MnSn2S2Cl2 (I-4); ML-r2SCAN and r2SCAN+rVV10; electronic permittivity 6.0
Na<sub>2</sub>BaCd<sub>4</sub> (P222<sub>1</sub>, no. 17), Ba/Na site exchange, charge: 0; ML-r²SCAN; energy to exchange two nearby atoms 0.2 eV
CeSb(PO<sub>4</sub>)<sub>2</sub> (R-3m, no. 166); ML-r2SCAN+U; hole mass 40 m_e
interface between Tc<sub>3</sub>Be and a-Al<sub>2</sub>O<sub>3</sub>; ML-r²SCAN (remark: a learned potential made the glass); unrelaxed work of separation 2.3 J/m²
tetragonal HfO<sub>2</sub>(001) covered by orthorhombic SrCaGe(101), fit 4; ML-r2SCAN+rVV10 (remark: this method failed a lab check); work of separation 1.3 J/m²
YU<sub>2</sub>Pd<sub>2</sub>C (P4/mmm, no. 123); ML-r²SCAN; bulk modulus 110 GPa
monolayer SnS on WSi2(110); ML-r2SCAN+rVV10; unrelaxed work of separation 1.5 J/m²
Eu<sub>2</sub>SiSe<sub>4</sub>(001) surface (P2<sub>1</sub>/m, no. 11), from the bulk band edges; ML-r²SCAN; ionization potential 3.3 eV
CoGa<sub>4</sub>Sn (C2/m, no. 12); ML-r²SCAN; shear modulus 32 GPa
C<sub>4</sub>H<sub>2</sub>P<sub>2</sub>OCl<sub>4</sub> (Fdd2, no. 43); ML-r2SCAN+rVV10; predicted band gap 3.8 eV
TeSe2 (R-3m), Fe on Te's site, in the growth that favours it most; ML-r2SCAN+rVV10 with HSE06 band edges (remark: further charges may be stable); formation energy with Fermi level in mid gap 0.4 eV
KNaGdTaO<sub>5</sub>(111) surface (P4/nmm, no. 129); an ML model of the study of adsorption in HSE06+D4 (starting from r2SCAN's structures); adsorption energy of H by HSE06+D4 0.5 eV
NiAuS<sub>2</sub> (R-3m, no. 166); ML-r²SCAN; formation energy -0.3 eV per atom
Ca<sub>4</sub>Sb<sub>2</sub>O (I4/mmm, no. 139), C<sub>Sb</sub>; ML-HSE06 (remark: further charges may be stable); transition level above valence band (0/-1) 0.5 eV
BaAu<sub>2</sub>SiS<sub>4</sub>(001) surface (I222, no. 23); ML-r2SCAN+rVV10; surface energy 0.4 J/m²
VRu4Ni (P21/m), (001) surface; ML-r²SCAN; work function 4.7 eV